Compound  Symmetry  Theory  Free-carrier plasma frequency [eV]
YMg6In2  No. 123  ML-DFT (r2SCAN)  5.04